| Compound | Symmetry | Method | Result |
|---|---|---|---|
| Br₂I₄Na₂Sn | C2/m, no. 12 | ML-r²SCAN+rVV10 | conduction-band effective mass along c 0.4 m_e |
| NbP(103) (I4₁md) on CuI(10-10) (P6₃mc) | - | ML-r²SCAN+rVV10 | minimum atom–atom distance between film and substrate 2.2 Å |
| CoNiO₅Pb | Cc, no. 9 | ML-r²SCAN+U+rVV10 | net spin moment 0.07 μB per atom |
| PbRu₄Zr₅ | P4/mmm, no. 123 | ML-r2SCAN | ρ0λ along the best axis 21 ×10⁻¹⁶ Ω m² |